- orthorhombic Ge2 K1 Pt1(100) surface in #63: ML-r²SCAN work function 3.3 eV
- rhombohedral C5 Ti3 V4(01-18) surface in #166: ML-r²SCAN work function 4.0 eV
- triclinic Al2 Au8 Cu1(100) surface in #2: ML-r²SCAN work function 4.8 eV
- tetragonal In3 Sc4 Ti1(110) surface in #139: ML-r²SCAN work function 3.8 eV
- tetragonal In1 Pd3(100) surface in #139: ML-r²SCAN work function 4.6 eV
- cubic Ir2 Li4 Pd1 Sn5(111) surface in #216: ML-r²SCAN work function 3.6 eV
- monoclinic Co2 Ge4 In1 Y4(101) surface in #6: ML-r²SCAN work function 3.4 eV
- Ti4NbOs in C2/m, (001) surface: ML-r²SCAN work function 3.5 eV
- rhombohedral Mg1 Rh1 Sr2(11-20) surface in #160: ML-r²SCAN+rVV10 work function 2.8 eV
- monoclinic Ga3 La2 Rh1(20-1) surface in #8: ML-r²SCAN work function 2.7 eV
- orthorhombic Ag6 Ga2 Mg5(211) surface in #55: ML-r²SCAN+rVV10 work function 4.1 eV
- tetragonal Pd1 Y2 Zn1(102) surface in #123: ML-r²SCAN work function 3.3 eV
- cubic C1 Mg1 Ti3(111) surface in #221: ML-r²SCAN work function 4.5 eV
- hexagonal C9 Hf3 Sb1 Tl1 Zr7(21-32) surface in #187: ML-r²SCAN work function 3.6 eV
- FeZr6N4 in Pnn2, (010) surface: ML-r²SCAN work function 3.2 eV
- Mo2B3 in Cmcm, (010) surface: ML-r²SCAN+rVV10 work function 4.4 eV